Formula; Symmetry; Method; Remark; Highest zone-center phonon [cm⁻¹]
Ca2AlBiO5; Cmc21; ML-DFT-r2SCAN; without LO-TO splitting; 771